# Output of a DFT surrogate (not first-principles results)

formula & method & remark & φBn [eV] \\
\hline
tetragonal ZrS (001)/orthorhombic ThS₂ (100) stack & ML-r2SCAN+rVV10 with HSE06 band edges & this method failed a lab check & -0.27 \\